As₂RhAu₆ (No. 12) by ML-r2SCAN → DOS at EF 0.346 per eV per atom